Estimates for ideal, clean interfaces

With ML-estimated r²SCAN+rVV10, we obtain for the orthorhombic ZrGe2(021)/orthorhombic LaRh(010) interface an ideal work of separation (W_sep) of 2.04 J m-2.

Calculations on the hexagonal Mg(10-10)/rhombohedral TlBiS2(0001) interface with ML-estimated r²SCAN+rVV10 (remark: this method failed a lab check: work of separation) yield an ideal work of separation (W_sep) of 0.33 J m-2.

With ML-estimated r²SCAN+rVV10, we obtain for Pm-3m HoRh(100) on Cmcm TiSi2(010) an ideal work of separation (W_sep) of 4.54 J m-2.

Calculations on the tetragonal RuO2(100)/triclinic CaGe2O5(100) interface with ML-estimated r²SCAN+rVV10 (remark: this method failed a lab check: work of separation) yield an ideal work of separation (W_sep) of 1.21 J m-2.